Estimated by a model fitted to DFT

Crystal & Theory & Remark & Work of separation W_sep [J m⁻²] \\
\hline
P63/mcm Y5Si3(0001) on Fddd RuGa2(001) & ML-predicted r2SCAN+rVV10 & this method failed a lab check: work of separation & 2.61 \\
P63/mmc Zr2InN(0001) on P-3m1 TiTe2(0001) & ML-predicted r2SCAN+rVV10 & - & 1.96 \\
In(001) [I4/mmm] deposited on Li2Te(111) [Fm-3m] & ML-predicted r2SCAN+rVV10 & this method failed a lab check: work of separation & 0.38 \\
CuS(0001) [P6_3/mmc] deposited on Hf(0001) [P6_3/mmc] & ML-predicted r2SCAN+rVV10 & - & 3.75 \\
I41/amd WB(001) on P42/mnm RuIn3(001) & ML-predicted r2SCAN+rVV10 & this method failed a lab check: work of separation & 2.12 \\
Zr5Si3(10-10) [P6_3/mcm] deposited on NbN(100) [Fm-3m] & ML-predicted r2SCAN+rVV10 & - & 3.16 \\
Nb2Se(001) [C2/m] deposited on V3Sn(100) [Pm-3n] & ML-predicted r2SCAN+rVV10 & - & 1.93 \\
YF3(010) [Pnma] deposited on FeSi(110) [P2_13] & ML-predicted r2SCAN+rVV10 & - & 0.38 \\
Ta2Se3(10-1) [P2_1/m] deposited on Ca2SnO4(101) [Pbam] & ML-predicted r2SCAN+rVV10 & this method failed a lab check: work of separation & 1.01 \\
SrSn(111) [Cmcm] deposited on HoNiSb(110) [F-43m] & ML-predicted r2SCAN+rVV10 & this method failed a lab check: work of separation & 1.34 \\
Nb3Ge(111) [Pm-3n] deposited on MnPd(110) [P4/mmm] & ML-predicted r2SCAN+rVV10 & - & 3.31 \\
Tm(0001) [P6_3/mmc] deposited on Al2O3(01-12) [R-3c] & ML-predicted r2SCAN+rVV10 & this method failed a lab check: work of separation & 2.12 \\
MgTe(10-10) [P6_3mc] deposited on BaF2(111) [Fm-3m] & ML-predicted r2SCAN+rVV10 & - & 0.76 \\
Cd(0001) deposited on C40-structured VSi2(11−21) & ML-predicted r2SCAN+rVV10 & this method has passed no lab check, and failed one on pairs that react & 1.36 \\
VRh3(100) [Pm-3m] deposited on Ag(100) [Fm-3m] & ML-predicted r2SCAN+rVV10 & - & 3.24 \\
P63/mmc Pr(0001) on Fd-3m LaRh2(111) & ML-predicted r2SCAN+rVV10 & - & 2.53 \\